Approximate values: calculated results with some random noise added.

Within approximate PBE0, the (2+/+) double donor level above the valence band for Al on Si's site next to S on O's site in alpha-quartz SiO2 (P3221) comes to about 1.4 eV.
Next is the (v_O + H_i) complex in θ-Al2O3 (C2/m, No. 12) (remark: the atom fills the vacancy), where approximate r²SCAN puts the (3+/+) transition level above the valence band at 1.49 eV.
We report the approximate PBE0 (5+/2+) transition level above the valence band for the (N_O + H_i) complex in hexagonal La2O3 (remark: N_O–H_i(+5) may not be converged; the host may rearrange around N_O–H_i(+2)) as 2.14 eV.
Density functional theory with approximate HSE06 puts the (4+/2+) transition level above the valence band for the (C_O + F_O) complex in monoclinic HfO2 at 2.80 eV.
[approximate HSE06] The (0/−) acceptor level above the valence band for F on O's site next to a vacancy of N in Si2N2O (Cmc21) (remark: F_O–v_N(0) can rearrange into a lower defect; F_O–v_N can rearrange into a lower defect) is about 5.16 eV.
Going by approximate PBE0, the (2−/4−) transition level above the valence band for the (Ba_Hf + Ba_Hf) complex in monoclinic HfO2 (remark: Ba_Hf–Ba_Hf(-2) has rearranged away from the named sites) should be about 2.36 eV.
At the approximate r²SCAN level, the (+/0) donor level above the valence band for v_Si in β-SiC (remark: v_Si(+1) can rearrange into a lower defect; v_Si can rearrange into a lower defect) is about 0.54 eV.
We consider S on C's site in 4H-SiC (P63mc), for which the approximate HSE06 (2+/+) double donor level above the valence band is about 1.87 eV.
The entry for the (Mg_Si + v_C) complex in 4H-SiC records the approximate r²SCAN (−/2−) double acceptor level above the valence band as about 2.32 eV.
Turning to the (Mg_In + F_i) complex in bixbyite In2O3 (remark: Mg_In–F_i can rearrange into a lower defect), the approximate HSE06 (−/2−) double acceptor level above the valence band amounts to about 1.5 eV.
The table lists the approximate HSE06 (0/−) acceptor level above the valence band for the (Ga_Zr + Nb_Zr) complex in baddeleyite (ZrO2) as 3.89 eV.
For the (W_Hf + H_i) complex in HfZrO4 (Pc, No. 7, alloy in an ordered configuration), the (2+/+) double donor level above the valence band at the approximate r²SCAN level of theory is 2.96 eV.
Estimated (+/−) transition level above the valence band for the (N_O + S_O) complex in monoclinic Ga2O3 (approximate HSE06): about 2.82 eV.
Approximate HSE06 predicts the (4+/2+) transition level above the valence band for the (v_O + v_O) complex in tetragonal rutile SnO2 (remark: v_O–v_O(+4) may not be converged) to be about 1.30 eV.
Question: For the (Mo_In + O_i) complex in bixbyite In2O3 (Ia-3, No. 206), what is the (3+/+) transition level above the valence band in approximate HSE06? Answer: about 1.40 eV.
System: As on Si's site next to Pt on Si's site in diamond cubic Si (Fd-3m); functional: approximate r²SCAN; (+/0) donor level above the valence band: about 0.5 eV.
For the (Be_Ga + F_i) complex in hexagonal GaN (remark: Be_Ga–F_i(+1) can rearrange into a lower defect; Be_Ga–F_i can rearrange into a lower defect), we find the approximate r²SCAN (+/0) donor level above the valence band to be -0.25 eV.
Note that the approximate r²SCAN (+/0) donor level above the valence band for the (O_i + O_i) complex in monoclinic HfO2 (P21/c, No. 14) (remark: O_i–O_i(0) is lower with its parts further apart) is 0.40 eV.
